Rough figures, taken from calculations and perturbed at random

Formula, Case, Method, Remark, Binding energy in the neutral charge state [eV]
polar orthorhombic HfO2, Al at a site normally held by Hf as a nearest neighbour of Al at a site normally held by Hf, approximate HSE06, the host may rearrange around Al_Hf–Al_Hf(0), 1.56